These calculated values have been blurred a little, so none is exact.

For the binding energy Eb (neutral defects, positive = bound) for the complex formed by a B-on-N antisite defect and a B-on-N antisite defect in h-boron nitride (P63/mmc), the approximate HSE value is 3.2 eV.
Estimated dopant segregation energy referenced to the bulk for In-doped a-Ti0.33(Si,Ge)0.67/Si0.5Ge0.5 contact sample 4 (dopant on Si site 1, plane 2, coordination: 1 Ge + 3 Si) (approximate r2SCAN (Ansatz, on VASP's structure, k points: 4, spin orbit: False)): about -0.89 eV.
System: diffusion of Ti-site Pt via Ti vacancies in rock-salt titanium nitride; functional: approximate r²SCAN; barrier to long-range migration in three dimensions: about 3.95 eV.
For the complex formed by a Si dopant on a Ga site and interstitial H in zinc-blende gallium phosphide, the approximate r²SCAN metastable (+1/0) thermodynamic transition level above the valence band edge is -0.69 eV.
Question: For Al in place of Ge or Si at the interface of Si0.5Ge0.5 on Si(110) (1.19×10¹⁴ per cm²) (remark: the alloy is an ordered stand-in), what is the energy at the Ge site in the second atomic layer of Si0.5Ge0.5 relative to the main interface site in approximate r²SCAN? Answer: about -0.04 eV.
The approximate r²SCAN functional places the ΔE_seg (In0.5Al0.5As bulk → interface) for C in place of As or P at the interface of In0.5Al0.5As on InP(001) (1.43×10¹⁴ per cm²) at 0.20 eV.
Applied to Br_i diffusion in rutile germanium dioxide (singly negative), approximate r²SCAN gives the barrier to long-range migration in three dimensions as 1.1 eV.
Evaluating the binding energy Eb (neutral defects, positive = bound) for the complex formed by a C dopant on an Al site and a Hf dopant on an Al site in sapphire (alumina) (remark: C_Al–Hf_Al(0) has rearranged away from the named sites) with approximate HSE gives about 3.5 eV.
Checked the approximate r2SCAN+rVV10 with HSE06 band edges valence band lineup (FeSi measured from HfO2) for a cubic FeSi(110)/tetragonal HfO2(100) junction and got about 3.1 eV.
The approximate r²SCAN Ea for diffusion for diffusion of Co-site In via Co vacancies in hcp cobalt is about 2.39 eV.
Method: approximate r2SCAN+rVV10 with HSE06 band edges; property: valence band lineup (MoTe2 measured from ZrSeS); structure: a bilayer with ZrSeS on top of MoTe2 (remark: this method failed a lab check: barrier for holes); value: 1.14 eV.
The binding energy Eb (O_N^{•} + S_N^{•} → (O_N–S_N)^{••}, positive = bound) obtained with approximate r²SCAN for the complex formed by an O dopant on a N site and a S dopant on a N site in zinc-blende boron nitride is -0.6 eV.
